All results below come from a machine-learned surrogate that estimates what the named method would give; none is a calculation or measurement. Some random noise has been added.

Within the surrogate r2SCAN approximation, the segregation energy for the B_i defect at the junction of YGa2 (relaxed from COD 1523117) and Si(111) (remark: an idealized interface) takes the value -3.20 eV.
Method: surrogate HSE06; property: binding energy of the added interstitial; structure: the Be3V complex in Si after capturing Mo at an interstitial site (remark: all defects neutral); value: 2.5 eV.
The value we adopt for the surrogate HSE06 interstitial binding energy (relative to the existing neutral cluster and a distant neutral interstitial, positive if bound) of the complex formed when a single Hf interstitial joins the dopant-decorated vacancy AlV in germanium is about 2.8 eV.
The surrogate HSE06 prediction for the binding energy (cost of moving the two defects far apart, all species neutral) of one Al atom in an interstitial position adjacent to one Na atom in place of a host Si atom in Si is 4.7 eV.
The table lists the surrogate r2SCAN relaxed separation energy per unit area for AgMg(110)/W2B(101) (CuAl2 structure) with 1.1e15 B atoms per square centimetre between film and substrate (remark: not checked against measurements) as 2.05 J/m².
The value we adopt for the surrogate HSE06 binding energy (cost of moving the two defects far apart, all species neutral) of Fe at an interstitial site as a nearest neighbour of As on the Ge sublattice in germanium is about 0.4 eV.
Note that the surrogate r2SCAN relaxed work of separation (cost per unit area of detaching the film, with the impurity on the more favourable face) for Sn(100) deposited over C impurities at 5.4e14 cm⁻² on TaN(10-11) (ε-TaN structure) (remark: not checked against measurements) is 0.91 J/m2.
The work of adhesion (energy per area to part the interface into relaxed surfaces, leaving the impurity where the energy is lower) obtained with surrogate r2SCAN for B-ended aluminium diboride-type MgB2(0001) covered first with 2.7 S atoms per square nanometre and then with In(101) (remark: not checked against measurements) is 1.49 J/m².
The value we adopt for the surrogate r2SCAN segregation energy (best interface site versus semiconductor bulk, negative values favour pile-up) of Mg on a host lattice site at the interface between CoSi2 (fluorite type) and Ge(110) (remark: an idealized interface) is -1.7 eV.
Based on surrogate HSE06, the capture energy (drop in energy on adding one neutral interstitial to the neutral cluster) for the Sc_i defect trapped by the vacancy-dopant cluster InV in silicon is estimated at 2.8 eV.
In the surrogate r2SCAN description of substitutional Ga placed at the ScPd3-on-Si(001) interface (remark: an idealized interface), the bulk-to-interface transfer energy (dopant energy at the best interface site minus that in the semiconductor) is about -0.9 eV.
[surrogate r2SCAN] The interfacial dopant segregation energy for the amorphous La2O3/Si(001) heterointerface hosting an interstitial W atom (remark: an idealized interface; a learned potential made the glass) is about 0.34 eV.
As for the TiN(001)-on-SrF2(110) (fluorite structure) interface carrying N at a coverage of 0.19 ML (remark: not checked against measurements), the separation energy per unit area (after relaxation, impurity kept on the side that minimizes the energy) with surrogate r2SCAN comes out at 0.3 J/m2.
